According to ML-r2SCAN, Ba2InRuO6 [P2_1/c] has a bulk elastic modulus of 152 GPa.